Crystal, Theory, Remark, Result
amorphous Ta63Ti32Nb5 oxide, ML-r²SCAN, a learned potential made the glass, static dielectric constant 22
Cr(110) on ThO2(111) (fluorite structure), ML-r2SCAN+rVV10 with HSE06 band edges, -, electron barrier 1.7 eV